Estimates, from a fitted model

ML-estimated static dielectric constant:
Li4Na3Ge4Br3O19, 7.3
TaEuNi2O6, 19.1
SnGdNbO6, 20.9
TaEuCa2O6, 26.5
Ni12Zn17O29, 14.4
Co2O3, 12.6
V3LaSr3O12 [R-3m, No. 166], 11.3
NbNdSr2O6, 30.7
Mg3La2Sr6Si7O26, 10.6
Si2P2O, 9.3
W2CuBaSe6, 13.0
BeSr2Si2O7, 7.9
NiKH3, 11.6
Ni0.3Mg0.7O, 9.4
BaIrGe3O9, 9.1
Mg2.3Mn0.7Sb2, 18.4